Surrogate-model predictions

surrogate r2SCAN+rVV10 run on R-3c Ti2O3(01-12) on Im-3m Na(110) finished: work per unit area to separate the interface into two free surfaces = 0.6 J/m²
surrogate r2SCAN+rVV10 run on Pt(111) coating on Li-terminated LiAlO2(101) (remark: this method failed a lab check: a work of adhesion's change between two substrates) finished: reversible work per unit area to separate the interface into two free surfaces = 0.8 J/m²
surrogate r2SCAN+rVV10 run on P-62m TaN(10-10)/Fd-3m MgAl2O4(111) (remark: this method failed a lab check: work of separation) finished: work per unit area to separate the interface into two free surfaces = 3.9 J/m²
surrogate r2SCAN+rVV10 run on Fm-3m Pd(111) on P212121 BeO2H2(101) (remark: this method failed a lab check: work of separation) finished: work per unit area to separate the interface into two free surfaces = 0.6 J/m²